melt-quenched amorphous boron silicon phosphorus oxide (B0.47Si0.46P0.07O1.8) by ML-DFT (r2SCAN) (remark: a learned potential made the glass) -> static relative permittivity 3.66
Ag5AlF8 (I-4, #82) by ML-DFT (r2SCAN) -> m_e* 0.55 m_0
melt-quenched amorphous Se-Ge-As (36 at.% Ge and 27 at.% As, balance Se) by ML-r2SCAN+rVV10 (remark: a learned potential made the glass) -> density ρ 4.72 g/cm^3
KGd2Ga2PbI5 (C2), (30-2) surface by ML-r2SCAN+rVV10 -> surface energy per unit area 0.28 J/m^2
Ti3Si3Mo9Pt (Pmmm) by ML-DFT (r2SCAN) -> estimated electronic band gap 0.00 eV
bcc W(111) covered by NiSb(10-11) by ML-r2SCAN+rVV10 (remark: this method failed a lab check) -> work of separation 4.25 J/m^2
HgBeS2 (I-42d, #122) by ML-GW (G0W0 from r2SCAN) -> estimated electronic band gap 2.77 eV
MgVSiO4 (Pnma, #62) by ML-hybrid DFT (HSE06) -> estimated electronic band gap 3.42 eV
Ba4WN4Br2 (P2_1/m, #11) by ML-r2SCAN+rVV10 (remark: without LO-TO splitting) -> highest Γ-point phonon frequency 944 cm⁻¹
Y5Ru2O12(11-2) surface (C2/m, #12) by ML-DFT (r2SCAN) -> r2SCAN E_ad(CO) -1.30 eV
HfCo14Ge3B4 (I-42d, #122) by ML-DFT (r2SCAN) -> electron-phonon resistivity at 300 K 64 μΩ cm
Na6Cd5Sn3P4O24 (P21) by ML-hybrid DFT (HSE06) -> high-frequency relative permittivity 2.94
NdEr3S6 (P2_1/m, #11) by ML-DFT (r2SCAN) -> static k value 15.4
CdTe(110) covered by SiC(100) (F-43m) by ML-r2SCAN+rVV10 (remark: this method failed a lab check) -> work of separation 2.03 J/m^2
InCu4Te7 (P-3m1, #164) by ML-r2SCAN+rVV10 -> plasma frequency ω_p 3.79 eV
LaInOSe2 (P4/nmm, #129), T/K = 300 by ML-DFT (r2SCAN) -> lattice thermal conductivity κ_pure of isotopically pure material 3.6 W m⁻¹ K⁻¹
SrVO2(SeO3)F (Pbca), N on O's site, in the growth that favours it most by ML-r2SCAN with HSE06 band edges (remark: further charges may be stable) -> formation energy with the Fermi level at midgap 4.14 eV
NbNi2P3Pd (Amm2), (100) surface by ML-DFT (PBEsol) -> E_vac − E_F 5.01 eV
MgBeTe2 (I-42d, #122) by ML-DFT (r2SCAN) -> static k value 8.1
CuAlO(AsO4) (Pnma) by ML-r2SCAN+U+rVV10 -> shear modulus 48.5 GPa
interface of InGaAs (In fraction 0.25) with AlAsSb (Sb fraction 0.25), strained to AlAs0.9375P0.0625 (001) by ML-HSE06 with spin–orbit coupling (remark: this method failed a lab check) -> CBO (AlAs0.75Sb0.25 relative to In0.25Ga0.75As) 0.28 eV
Zn(0001)/single-layer MoSi2N4 by ML-r2SCAN+rVV10 -> unrelaxed separation energy per unit area 0.37 J/m^2
a-Mo-Ti-Lu-Sc (18 at.% Ti, 16 at.% Lu and 16 at.% Sc, balance Mo) by ML-DFT (r2SCAN) (remark: a learned potential made the glass) -> density ρ 8.10 g/cm^3
a-HfSiO4/crystalline Hf3ZrN4 interface by ML-DFT (r2SCAN) (remark: a learned potential made the glass) -> unrelaxed interfacial separation energy per unit area 0.92 J/m^2